triclinic NiOs2Pd2Pt (012) surface [P-1, #2] | ML-r2SCAN | work function 5.2 eV
orthorhombic UMg2 (100) surface [Cmcm, #63] | ML-r2SCAN+rVV10 | work function 3.5 eV
tetragonal SrPd2Bi2 (103) surface [P4/nmm, #129] | ML-r2SCAN+rVV10 | work function 3.9 eV
orthorhombic LaGe4Al (201) surface [Cmmm, #65] | ML-r2SCAN | work function 4.0 eV
cubic NbFe4Sn (110) surface [F-43m, #216] | ML-r2SCAN | work function 4.2 eV
tetragonal ordered YSe0.2S0.8 (211) surface [I4/m, #87] | ML-rev-vdW-DF2 | work function 2.6 eV
eta-carbide Mo6Ni6C (100) surface | ML-r2SCAN | work function 4.5 eV
Sc5S6 [P-31c], (0001) surface | ML-r2SCAN+rVV10 | work function 4.4 eV
Y3ScMg [C2/m], (001) surface | ML-r2SCAN | work function 3.3 eV
monoclinic Ni5As (001) surface [C2/m, #12] | ML-r2SCAN | work function 4.7 eV
cubic SiCu (311) surface [Fd-3m, #227] | ML-r2SCAN | work function 4.6 eV
orthorhombic RhPtSb (201) surface [Pnma, #62] | ML-r2SCAN | work function 4.8 eV
Au3InTe4 [I-42m], (001) surface | ML-r2SCAN+rVV10 | work function 5.3 eV
hexagonal MgHg2 (0001) surface [P6/mmm, #191] | ML-r2SCAN | work function 4.0 eV
trigonal NaNb3N4 (0001) surface [P-3m1, #164] | ML-r2SCAN | work function 2.5 eV
cubic NiPt2 (110) surface [Fd-3m, #227] | ML-r2SCAN | work function 5.0 eV